Calculated results with some random noise added

compound; symmetry; system; theory; binding energy (positive if they attract) (Mg_Si(-2) + O_C(+1) → Mg_Si–O_C(-1)) [eV]
4H-carborundum; P6_3mc; Mg–O defect pair (Mg(Si)–O(C)); approximate HSE06; 2.82